crystal	space group	theory	estimated band gap [eV]
CoNiO2	P63/mmc	ML-GW (G0W0 from r²SCAN)	2.01